# Output of a DFT surrogate for real and hypothetical materials

formula  space group  method  remark  result
lithium in copper at 850 K  -  ML-DFT-r2SCAN  -  free energy change per solute atom on segregation from the bulk to grain boundaries -0.2 eV
CsTe2Se6  Immm  ML-r2SCAN+rVV10  -  bulk modulus K 23 GPa
K2Ce3O8(TeO3)2  Fdd2  ML-DFT-r2SCAN  -  effective mass of a hole (m*_h) 9 m₀
GaCrO4  I41/a  ML-r2SCAN+U and HSE06  -  electronic dielectric constant 5.3
W2S5  I-42d  ML-DFT-r2SCAN  -  mean linear CTE at 300 K 10 ppm/°C
NaNb0.75Ta0.25O3/barium titanate heterojunction on Sr0.5Pb0.5ZrO3(001)  -  an ML model of a dielectric-dependent hybrid+SOC  this method failed a lab check  valence-band offset (NaTa0.25Nb0.75O3 minus BaTiO3) 0.0 eV
glassy Si0.74B0.26O0.695N0.783  -  ML-r2SCAN+rVV10  a learned potential made the glass  ρ 2.5 g/cm³
beryllium  P6/mmm  ML-DFT-r2SCAN  -  modulus of rigidity (G) 121 GPa